formula	space group	system	functional	ionization potential (IP) [eV]
K3Bi3US8	R-3m	(11-20) surface, from the bulk band edges	ML-HSE	4.95